# Predictions of a model fitted to DFT for known or invented materials (not calculations)

Within ML-r2SCAN+rVV10, a film of Cd(0001) on RuO2(110) (remark: this method failed a lab check) is found to have an interfacial cleavage energy of 1.51 J/m2.